Machine-learning estimates, not calculations

AgYTe$_2$ (100) [P$\bar{4}$2$_1$m] with a Rb$_2$ZnCl$_4$ (001) [Pnma] overlayer by surrogate r2SCAN+rVV10 → ideal work of separation 0.34 J/m2
R-3 CaSnF6(01-12) on I41/amd TiO2(101) by surrogate r2SCAN+rVV10 → ideal work of separation 0.67 J/m2
P63/mmc Ru(10-10) on Fm-3m Co(110) by surrogate r2SCAN+rVV10 → ideal work of separation 4.27 J/m2
KErTe$_2$ (10$\bar{1}$1) [R$\bar{3}$m] with a Xe (100) [Fm$\bar{3}$m] overlayer by surrogate r2SCAN+rVV10 → ideal work of separation 0.11 J/m2